Output of a DFT surrogate for known or invented materials:

Calculations on P₅Si₃Y (P2₁2₁2₁) (at 300 K) with ML-r2SCAN yield a phonon thermal conductivity of the isotopically pure crystal of 2.8 W/(m·K).
With ML-r²SCAN+rVV10, we obtain for BaTe₃ (barium tritelluride) (P-42₁m) a r2SCAN-BTE orientationally averaged lattice thermal conductivity at room temperature in the isotopically pure limit of 0.8 W/(m·K).
With ML-r2SCAN, we obtain for Ca₂N₄ThZr (P2/m) (at 300 K) a phonon thermal conductivity of the isotopically pure crystal of 5 W/(m·K).
Calculations on BaO₃Tc (Pnma) (at 300 K) with ML-r2SCAN yield a phonon thermal conductivity of the isotopically pure crystal of 6 W/(m·K).